ML estimates

[ML-r2SCAN and HSE06] Eu₇La₂Br₆F₁₄ (R3̄c, No. 167): static relative permittivity = 10.2
[ML-r2SCAN and r2SCAN+rVV10] PtCuAgS₂ (Cmc2₁, No. 36): static relative permittivity = 19.6
[ML-r2SCAN meta-GGA] In2B4N4O3 (R3m): static relative permittivity = 9.2
[ML-r2SCAN and r2SCAN+rVV10] AlGe2P (R3m): static relative permittivity = 12.1
[ML-r2SCAN+U, with HSE06's ε∞] Al₂FeCa₂Si₄BO₁₆ (P1̄, No. 2): static relative permittivity = 9.9
[ML-r2SCAN meta-GGA] CuLa₃O₂S₃ (Pnma, No. 62): static relative permittivity = 20.2
[ML-r2SCAN meta-GGA] TlZrCsI₆O₁₈ (Pmmm, No. 47): static relative permittivity = 16.2
[ML-r2SCAN meta-GGA] BiMn₂BaAs (I4mm, No. 107): static relative permittivity = 23.2
[ML-r2SCAN+rVV10] Mn₂MgSe₃ (Immm, No. 71): static relative permittivity = 22.9
[ML-r2SCAN and HSE06] double perovskite WMgGdNaO₆: static relative permittivity = 16.9
[ML-r2SCAN and r2SCAN+rVV10] TiCs₂IBr₅ (F4̄3m, No. 216): static relative permittivity = 8.3
[ML-r2SCAN and r2SCAN+rVV10] MgHg3Te4 (I-42d): static relative permittivity = 17.8
[ML-r2SCAN and r2SCAN+rVV10] Ag3Al2GaSe6 (C2): static relative permittivity = 9.0
[ML-r2SCAN meta-GGA] InMg₂AgO₄ (Cm, No. 8): static relative permittivity = 8.5
[ML-r2SCAN meta-GGA] ThS₂O₆ (C2/c, No. 15): static relative permittivity = 10.6
[ML-r2SCAN meta-GGA] Ac2GeAt2 (R-3m): static relative permittivity = 21.8